Surrogate-model predictions

Within surrogate r2SCAN+rVV10, tetragonal Nb5Se4(100) on a rhombohedral BaTiO3(11-20) substrate (remark: this method failed a lab check: work of separation) is found to have a work of separation of 0.55 J/m².

Within surrogate r2SCAN+rVV10, WC-type ZrTe(10-10) on a cubic TiPtGe(100) substrate (remark: this method failed a lab check: work of separation) is found to have a work of separation of 1.24 J/m².

Within surrogate r2SCAN+rVV10, cubic Cu3Au(110) on a cubic Si(110) substrate (remark: this method failed a lab check: work of separation) is found to have a work of separation of 2.77 J/m².

Within surrogate r2SCAN+rVV10, cubic TiN(100) on a tetragonal CuAu(110) substrate is found to have a work of separation of 1.65 J/m².

tetragonal CuGaSe2(110) on a tetragonal BaSrTi2O6(100) [perovskite (110)] substrate was studied in surrogate r2SCAN+rVV10, where its work of separation equals 0.76 J/m².

Within surrogate r2SCAN+rVV10, Pm-3m Ti3AlC(111) on I4/m CsAgO(101) (remark: this method failed a lab check: work of separation) is found to have a work of separation of 0.97 J/m².

bcc Li(110) on a cubic InP(110) substrate was studied in surrogate r2SCAN+rVV10 (remark: this method failed a lab check: work of separation), where its work of separation equals 1.72 J/m².

the CoAl(110)/rock salt-structured HfC(001) interface was studied in surrogate r2SCAN+rVV10 (remark: this method has passed no lab check, and failed one on pairs that react), where its work of separation equals 2.67 J/m².

Within surrogate r2SCAN+rVV10, cubic TiIr3(100) on an orthorhombic ZrGeTe4(010) substrate (remark: this method failed a lab check: work of separation) is found to have a work of separation of 2.46 J/m².

L21 Co2MnSn(111) on a monoclinic TaON(100) substrate was studied in surrogate r2SCAN+rVV10 (remark: this method failed a lab check: work of separation), where its work of separation equals 2.1 J/m².

Within surrogate r2SCAN+rVV10, Fm-3m Co(111) on P6/mmm TaB2(10-12) is found to have a work of separation of 4.11 J/m².

Within surrogate r2SCAN+rVV10, rhombohedral PdCoO2(01-15) on a FeB-type ZrGe(010) substrate is found to have a work of separation of 3.61 J/m².

Within surrogate r2SCAN+rVV10, cubic MgAu(110) on a rhombohedral KHoS2(10-14) substrate (remark: this method failed a lab check: work of separation) is found to have a work of separation of 0.82 J/m².

marcasite-type NiSb2(010) on a cubic ZnSe(100) substrate was studied in surrogate r2SCAN+rVV10 (remark: this method failed a lab check: work of separation), where its work of separation equals 0.5 J/m².

bcc Na(100) on a C40 TaGe2(0001) substrate was studied in surrogate r2SCAN+rVV10, where its work of separation equals 1.12 J/m².

fluorite-type NiSi2(111) on a rhombohedral RbTbSe2(10-14) substrate was studied in surrogate r2SCAN+rVV10 (remark: this method failed a lab check: work of separation), where its work of separation equals 0.54 J/m².

β-Ta2N(0001) on a cubic PbTe(110) substrate was studied in surrogate r2SCAN+rVV10 (remark: this method failed a lab check: work of separation), where its work of separation equals 2.04 J/m².

monoclinic MoO2(10-1) on a monoclinic Sr2B2O5(101) substrate was studied in surrogate r2SCAN+rVV10 (remark: this method failed a lab check: work of separation), where its work of separation equals 0.66 J/m².

L12 NbIr3(100) on a cubic LaZn(100) substrate was studied in surrogate r2SCAN+rVV10, where its work of separation equals 4.55 J/m².

Within surrogate r2SCAN+rVV10, Pm-3m HoHg(111) on Pm-3m TiRu(111) is found to have a work of separation of 3.61 J/m².

Within surrogate r2SCAN+rVV10, rhombohedral Bi2Te2S(0001) on a rhombohedral RbSmO2(0001) substrate is found to have a work of separation of 0.3 J/m².

I4/mcm Fe2B(001) on Pca21 HfO2(100) was studied in surrogate r2SCAN+rVV10 (remark: this method failed a lab check: work of separation), where its work of separation equals 2.04 J/m².

orthorhombic YGe(001) on a NaCl-type ThSe(100) substrate was studied in surrogate r2SCAN+rVV10, where its work of separation equals 1.12 J/m².

Within surrogate r2SCAN+rVV10, tetragonal CoPt(101) on a tetragonal Sn(100) substrate is found to have a work of separation of 2.58 J/m².